# A fitted model's guesses for possibly hypothetical materials (not simulated directly)

We ran ML-r2SCAN+rVV10 with HSE06 band edges on monolayer Sb2Te3 on Rh(100) (remark: this method failed a lab check) and found that its electron injection barrier is -0.12 eV.

We ran ML-r2SCAN+rVV10 on Bi10MnSe7 in C2/m and found that its bulk modulus B is 37.3 GPa.

We ran ML-r2SCAN on amorphous Si44Ta33Al23 oxynitride with 15% N (remark: a learned potential made the glass) and found that its formation energy E_f is -2.63 eV atom⁻¹.

When orthorhombic Y2GaGe in No. 63 is calculated with ML-r2SCAN, the plasma frequency is 2.91 eV.

We ran ML-r2SCAN on amorphous Sn52S30Te18 (remark: a learned potential made the glass) and found that its static relative permittivity is 33.7.

When LaTaO4 (100) with a Re (10-10) overlayer is calculated with ML-r2SCAN+rVV10 with HSE06 band edges (remark: this method failed a lab check), the electron injection barrier is 0.63 eV.

When Sc36N11O13H40 glass (mass density 2.362 g cm⁻³) is calculated with ML-r2SCAN (remark: a learned potential made the glass), the static relative permittivity is 16.0.

When a Sb self-interstitial in monoclinic Ra6Ca10Zn3Sb8P4 in No. 12 (growth conditions most conducive to defect formation) is calculated with ML-r2SCAN+rVV10 with HSE06 band edges (remark: further charges may be stable), the formation energy with the Fermi level at midgap is 1.75 eV.

When monoclinic Tl2LaBiS4 in No. 5 is calculated with ML-r2SCAN, the ε_∞ (r2SCAN) is 9.2.

When interstitial H in VSbO4 in Pna21 is calculated with ML-HSE06 (remark: further charges may be stable), the trap level E_t − E_v (+/0) is 1.63 eV.

We ran ML-r2SCAN on the (100) surface of SrGa2O4 in Pnma (from the bulk band edges) and found that its ionisation energy is 4.47 eV.

We ran ML-DD-RSH-CAM on a missing N atom in tetragonal MgGa2SiN4 in No. 121 (remark: further charges may be stable) and found that its trap level E_t − E_v (+/0) is 3.95 eV.